These calculated values have been blurred a little, so none is exact

crystal & symmetry & case & method & remark & result \\
\hline
HfO2 & Pca21 & Sc on Hf's site next to Sc on Hf's site & approximate HSE06 hybrid DFT & the host may rearrange around Sc_Hf–Sc_Hf(+1); the host may rearrange around Sc_Hf(+1) & binding energy (positive if they attract) (Sc_Hf(0) + Sc_Hf(+1) → Sc_Hf–Sc_Hf(+1)) 0.56 eV \\
diamond cubic elemental silicon & #227 & Al_{Si}-Na_{i} complex & approximate HSE06 hybrid DFT & - & binding energy (positive if they attract) (Al_Si(-1) + Na_i(+1) → Al_Si–Na_i(0)) 0.67 eV \\